compound	space group	system	theory	remark	result
CoIr2Si(110) surface	Fm-3m	-	ML-RPBE	-	adsorption energy of N by RPBE -0.01 eV
amorphous N60Zn26Ca14 oxynitride with 17% N	-	-	ML-r²SCAN with HSE06's shift	a learned potential made the glass; this method failed a lab check	predicted Tauc gap 4.09 eV
BaHf0.75Ge0.25O3/KTa0.25Nb0.75O3 heterojunction grown on BaHf0.25Ti0.75O3(001)	-	-	an ML model of a dielectric-dependent hybrid + SOC	this method failed a lab check	electron barrier from the first layer into the second -2.69 eV
Au3Ir2Bi6Ni6Zr3(110) surface	P-43n	-	ML-r²SCAN	-	adsorption energy of N by r2SCAN -0.56 eV
Ag6MgSb	P4/mmm	-	ML-r²SCAN	-	energy of formation -0.03 eV per atom
Y7NaIr16O48	P31m	-	ML-r²SCAN	-	energy of formation -1.56 eV per atom
Br2In3	P-3m1	In and Br on each other's sites, charge: 0	ML-r²SCAN	-	energy to exchange two nearby atoms 1.03 eV
LaYO3(100)/tetragonal HfO2(001) interface	-	-	ML-r²SCAN+rVV10	this method failed a lab check	work of separation 2.11 J/m²
CuAu-I-type platinum manganese	-	Pt–Mn exchange defect, charge: 0	ML-r²SCAN	-	energy to exchange two nearby atoms 1.63 eV
CdZnNa4Ge2S8	P-1	-	ML-HSEsol	without LO-TO splitting	top optical phonon 423 cm⁻¹
Mo5Si3(110)/As2Se3(010) interface	-	-	ML-r²SCAN+rVV10	this method failed a lab check	work of separation 2.19 J/m²
Cu2Lu2RbCsO6	C2/m	-	ML-HSE06	-	predicted band gap 3.17 eV
RuGa2O6	P4_2/mnm	-	ML-r²SCAN	-	shear modulus 94 GPa
PtTiGe	F-43m	B substituting for Ge, in the growth that favours it most	ML-r²SCAN with HSE06 band edges	further charges may be stable	formation energy with Fermi level in mid gap 2.58 eV
InYBa3S6	R-3c	-	ML-r²SCAN+rVV10	-	hole mass 1.94 m_e
Zr61Ni22N17 glass	-	-	ML-r²SCAN	a learned potential made the glass	density 6.90 g/cm³
Cu4Ni3Sn	C2/m	-	ML-r²SCAN	-	plasma frequency 5.36 eV
Co4ScBaP4	P4/mmm	-	ML-r²SCAN	without LO-TO splitting	top optical phonon 407 cm⁻¹
β-Al0.5In0.5GaO3/β-(Al0.625Ga0.375)2O3 heterojunction grown on β-In0.25Ga1.75O3(010)	-	-	an ML model of a dielectric-dependent hybrid + SOC	this method failed a lab check	electron barrier from the first layer into the second 1.25 eV
Rh3Ta(0001) surface	P-6m2	-	ML-r²SCAN	-	adsorption energy of H by r2SCAN -0.83 eV
Ni77Zr5B18 glass	-	-	ML-r²SCAN	a learned potential made the glass	density 8.42 g/cm³
Bi2Mo3O12	P21/c	S on O's site	ML-HSE06	further charges may be stable	transition level above valence band (+1/0) 1.59 eV
BeGd2SiO6	R-3	temperature: 300	ML-r²SCAN	-	mean lattice thermal conductivity with one isotope of each element at 300 K by the Boltzmann equation in r2SCAN 5.0 W/(m K)
(Al2O3)0.509(Ta2O5)0.216(SiO2)0.276 glass	-	-	ML-r²SCAN	a learned potential made the glass	formation energy -3.04 eV/atom
interface between Ti3Pb and amorphous ZrO2, with 2 interfacial O atoms per nm²	-	-	ML-r²SCAN	a learned potential made the glass	unrelaxed work of separation 3.44 J/m²
film of CuAl2(110) on LiNbO3(11-20)	-	-	ML-r²SCAN+rVV10 with HSE06 band edges	this method failed a lab check	electron barrier 0.42 eV
Ga5Tl3Te8	P422	Ga vacancy	ML-r²SCAN with HSE06 band edges	further charges may be stable	transition level above valence band (0/-1) 0.04 eV
interface between crystalline NbZr and amorphous Al2O3	-	-	ML-r²SCAN	a learned potential made the glass; this method failed a lab check	effective work function 3.70 eV
ZnTl2GeTe4	I-42m	-	ML-HSE06	-	electronic permittivity 11.2
IrSi on AlGaN2(10-10)	-	-	ML-r²SCAN with HSE06 band edges	this method failed a lab check	electron barrier 1.71 eV
NaIn2Te11As7	P21/c	-	ML-HSE06 with spin-orbit coupling where it matters, averaged at 300 K, over all directions	-	mean hole mass in HSE06 0.76 mₑ
YbNa2GeO4	Pmm2	-	ML-r²SCAN	-	bulk modulus 75 GPa